Q: What does ML-r²SCAN give for the Ga–Co antisite pair in intermetallic CoGa [No. 198] (charge: 0)?
A: The swap energy ΔE$_{swap}$ for two nearby atoms is 1.31 eV.

Q: What does ML-r2SCAN+rVV10 give for B-terminated aluminium diboride-type ScB$_2$ (0001) with a Co (0001) overlayer (remark: this method failed a lab check)?
A: The W$_{sep}$ is 5.34 J/m2.

Q: What does ML-r²SCAN give for Cd3Zn2Se4Te [Imm2]?
A: The ε$_{elec}$ from r2SCAN is 6.88.

Task: estimate the ML-r²SCAN result for amorphous SiO2/HfO2 with an oxide layer of 75% La and 25% Nb (remark: a learned potential made the glass; this method failed a lab check; the HfO2 is largely crystalline).
Answer: gate threshold voltage shift -0.504 V

Q: What does ML-r2SCAN with hybrid band edges give for the a-HfO$_{0.91}$Be$_{0.39}$/4H-SiC heterojunction (remark: a learned potential made the glass; this method failed a lab check)?
A: The ΔE$_c$ (Hf$_1$O$_{0.91}$Be$_{0.39}$ minus 4H-SiC) is 0.29 eV.

Q: What does ML-r2SCAN+rVV10 give for two-layer Sn$_2$As$_2$Se$_5$ (remark: this method failed a lab check)?
A: The work of separation W$_{sep}$ is 0.335 J/m2.

Task: estimate the ML-r²SCAN result for an IrTa gate electrode on a-Al$_2$O$_3$, interfacial oxygen 4.5 nm⁻² (remark: a learned potential made the glass).
Answer: work of separation with slabs frozen at the interface geometry 2.80 J/m2

Task: estimate the ML-r²SCAN result for a crystalline W$_3$AlN$_4$ gate electrode on a-Al$_2$O$_3$, interfacial oxygen 4.5 nm⁻² (remark: a learned potential made the glass).
Answer: work of separation with slabs frozen at the interface geometry 4.02 J/m2

Q: What does ML-r²SCAN give for phoenicochroite (Pb$_2$O(CrO$_4$))?
A: The formation energy from the elements is -1.64 eV atom⁻¹.

Task: estimate the ML model of the study of adsorption in HSE06+D4 (starting from r2SCAN's structures) result for the (510) surface of CaNi$_3$Sb$_2$ (calcium nickel antimonide) [No. 12].
Answer: ΔE$_{ads}$(CH$_3$) at the HSE06-D4 level 0.47 eV

Task: estimate the ML-r2SCAN+rVV10 with HSE06 band edges result for a $\mathrm{Gd_{Hg}}$ center in ordered Hg$_{0.25}$Cd$_{0.75}$Te [No. 215] (remark: further charges may be stable; 4f levels left out).
Answer: (+/0) level relative to the valence band maximum 1.10 eV

Task: estimate the ML-r2SCAN+U result for SrCo30FeO32 [P4/mmm].
Answer: electron effective mass m* 1.76 m_0

Task: estimate the ML-r²SCAN result for intermetallic SrY$_2$Rh$_2$ [No. 139].
Answer: bulk modulus B$_0$ 59 GPa

Q: What does ML-r2SCAN+rVV10 give for a dilute Si solute in Bi [C2/m]?
A: The dissolution energy from the elemental solute is 1.05 eV.

Task: estimate the ML-HSE06+SOC result for the interface of AlGaSb (Al fraction 0.25) with In$_{0.6875}$Al$_{0.3125}$As$_{0.1875}$Sb$_{0.8125}$, (001) orientation, at the in-plane lattice constant of GaSb (remark: this method failed a lab check).
Answer: valence band offset (Al$_{0.25}$Ga$_{0.75}$Sb relative to In$_{0.6875}$Al$_{0.3125}$As$_{0.1875}$Sb$_{0.8125}$) -0.05 eV

Task: estimate the ML-r2SCAN with hybrid band edges result for the a-TaO$_{2.14}$N$_{0.24}$/ML MoS$_2$ heterojunction (remark: a learned potential made the glass; this method failed a lab check).
Answer: ΔE$_c$ (Ta$_1$O$_{2.14}$N$_{0.24}$ minus MoS$_2$) 0.96 eV

Task: estimate the ML-HSE result for AgBi$_2$InS$_5$ (silver bismuth indium sulfide) [No. 36].
Answer: estimated band gap E$_g$ 1.80 eV

Q: What does ML-r²SCAN give for the (100) surface of La$_2$Te$_4$SO$_{14}$ [No. 2]?
A: The E$_{vac}$ − E$_{VBM}$ is 6.71 eV.

Q: What does ML-r²SCAN give for tetragonal CsZn4P3 [P4/mmm, No. 123]?
A: The bulk modulus B$_0$ is 42.0 GPa.

Q: What does ML-r2SCAN+rVV10 with HSE06 band edges give for cubic GaN (110)/cubic GaP (110)?
A: The valence band offset (GaN relative to GaP) is -1.39 eV.

Task: estimate the ML-r²SCAN result for Li4WO5 [P-1].
Answer: electron effective mass m* 3.9 m_0

Q: What does ML-rev-vdW-DF2 give for B$_2$Sb$_2$TeAsSe$_{12}$ [No. 160]?
A: The formation energy from the elements is -0.08 eV atom⁻¹.

Q: What does ML-r2SCAN+rVV10 give for the (011) surface of BaYAgS$_3$ (barium yttrium silver sulfide) [No. 63] (from the bulk band edges)?
A: The E$_{vac}$ − E$_{VBM}$ is 5.61 eV.

Q: What does ML-r2SCAN+rVV10 give for delafossite-type PtCoO$_2$ (11$\bar{2}$0) with a CuPd (110) overlayer (remark: this method failed a lab check)?
A: The W$_{sep}$ is 2.43 J/m2.